At the ML-r2SCAN+rVV10 with HSE06 band edges level, the Pm$\bar{3}$m strontium titanate (100)/Immm RbO(011) heterojunction, fit 2 shows a valence band offset of SrTiO$_3$ with respect to RbO of -2.34 eV. According to ML-r2SCAN+rVV10, BL SbBr$_3$ (remark: this method failed a lab check) has an interlayer separation energy of 0.188 J m⁻². According to ML-DFT (r2SCAN), neodymium aluminate (P6$_3$cm) (remark: 4f levels left out) has an estimated band gap E$_g$ of 4.03 eV. At the ML-r2SCAN, quasi-harmonic to first order level, Al$_6$Ga$_2$Mo$_2$N$_5$ (C2/m) shows a r2SCAN-calculated average linear thermal expansivity at T = 300 K of 7.1 10⁻⁶/K. According to ML-r2SCAN+rVV10 with HSE06 band edges, a Cmcm zirconium disilicide (010) contact to Pm$\bar{3}$m barium zirconate (100) (remark: this method failed a lab check) has an electron injection barrier of 0.85 eV. According to ML-r2SCAN+rVV10, I4/mmm strontium peroxide (001)/Ima2 Sr$_2$In$_2$O$_5$(100), fit 2 (remark: this method failed a lab check) has a work of interfacial separation of 0.95 J m⁻². According to ML-r2SCAN with HSE06 band edges, silver-site iron in AgMg$_2$InS$_4$ (I$\bar{4}$2m) (Δμ at the growth limit of lowest defect ΔH$_f$) (remark: further charges may be stable) has a formation energy with the Fermi level at midgap of 0.46 eV. According to ML-DFT (r2SCAN), a (100)-oriented LiCa$_2$InGe$_2$ surface (Pnma) has an E$_{surf}$ of 0.84 J m⁻². According to ML-DFT (r2SCAN), the (110) surface of ZnN2 (C2/c) (from the bulk band edges) has an ionisation energy of 5.08 eV. At the ML-DFT (r2SCAN) level, MgZrCN (P4/mmm) shows a bulk modulus B of 188 GPa. At the ML-RPBE level, a (101)-oriented ScFe$_2$Pt$_9$ surface (P4/mmm) shows a C adsorption energy (RPBE) of 2.20 eV. According to ML-hybrid DFT (HSE06), a-Si$_{0.8}$Al$_{0.13}$Mg$_{0.07}$O$_{1.86}$ (remark: a learned potential made the glass) has an estimated band gap (tail states included) of 5.96 eV. At the ML-r2SCAN+rVV10 with HSE06 band edges level, a Fm$\bar{3}$m LaMg$_3$(111) contact to P$\bar{4}$m2 HgCdTe$_2$(001) [zincblende (100)] (remark: this method failed a lab check) shows an electron injection barrier of -0.35 eV. According to ML-DFT (r2SCAN), crystalline HfAuN2 on amorphous ZrO2 (remark: a learned potential made the glass) has an unrelaxed work of separation of 2.27 J m⁻². At the ML model of a dielectric-dependent hybrid + SOC level, a β-(In$_{0.25}$Ga$_{0.75}$)$_2$O$_3$/β-(Al$_{0.375}$Ga$_{0.625}$)$_2$O$_3$ heterostructure, strained to β-In$_{0.25}$Ga$_{1.75}$O$_3$ (010) (remark: this method failed a lab check) shows a conduction band offset of β-Al$_{0.75}$Ga$_{1.25}$O$_3$ with respect to β-In$_{0.5}$Ga$_{1.5}$O$_3$ of 1.13 eV. At the ML-DFT (r2SCAN) level, Cu$_2$ZnPbS$_4$ (I$\bar{4}$2m) shows a κ$_L$ (avg., isotopically pure, 300 K, r2SCAN-BTE) of 6.3 W/m·K. According to ML-DFT (r2SCAN), Ti2FePd6Pt6 (Amm2) has an estimated band gap E$_g$ of 0.00 eV. At the ML-r2SCAN+rVV10 level, BiSbSeTe3 (C2/m) shows a ΔE$_f$ of -0.15 eV per atom. According to ML-DFT (r2SCAN), amorphous hafnium oxide with a crystalline Hf$_3$MgN$_4$ metal gate, interfacial oxygen 2 nm⁻² (remark: a learned potential made the glass; this method failed a lab check) has an effective work function of the metal on the dielectric of 3.62 eV. At the ML-G0W0 from HSE06 with spin-orbit coupling level, Sc$_2$Hf$_2$O$_7$ (Cmc2$_1$) shows an estimated band gap E$_g$ of 6.72 eV. According to ML-DFT (r2SCAN), the (0001) surface of LaAlSi2 (P-6m2) has an electron work function of 4.25 eV. At the ML-HSE06+D3 level, RuSeO (P2$_1$3) shows an estimated band gap E$_g$ of 1.31 eV. At the ML-hybrid DFT (HSE06) level, silver-site calcium in fischesserite (Ag$_3$AuSe$_2$) (remark: further charges may be stable) shows an E(1+/0) - E$_{VBM}$ of 0.86 eV. At the ML-r2SCAN+D3 level, a-Ga$_{0.1}$Ge$_{0.08}$Se$_{0.64}$S$_{0.18}$ (remark: a learned potential made the glass) shows an estimated gap without tail states of 1.51 eV. At the ML-r2SCAN+rVV10 level, C7H8O3 (P-1) shows an estimated band gap E$_g$ of 3.28 eV. At the ML-r2SCAN+rVV10 with HSE06 band edges level, Ibam SiS2(110) on Pmc21 AlGaN2(010) [wurtzite (10-10)], fit 3 shows a valence band offset of SiS$_2$ with respect to AlGaN$_2$ of -0.71 eV. According to ML-DFT (r2SCAN), ScInSO$_2$ (Pc) has an electron effective mass m* of 0.50 m_0. At the ML-hybrid DFT (HSE06) level, selenium-site fluorine in AsSe$_2$ (C2) (remark: further charges may be stable) shows an acceptor ionization energy (0/1-) of 1.20 eV. According to ML-DFT (r2SCAN), the dilute limit of Ru doping in manganese metal (P4$_1$32) has an E$_{sol}$ relative to the pure solute element of -0.56 eV. According to ML-DFT (r2SCAN), amorphous hafnium oxide with a ScSn metal gate (remark: a learned potential made the glass; this method failed a lab check) has an effective work function of the metal on the dielectric of 3.39 eV. At the ML-hybrid DFT (HSE06) level, N on O's site in MgCO3 (R-3c) (remark: further charges may be stable) shows an acceptor ionization energy (0/1-) of 3.51 eV. According to ML-DFT (r2SCAN), SrBe$_9$SiTe$_6$Se$_6$ (R$\bar{3}$) has a bulk modulus B of 50.8 GPa.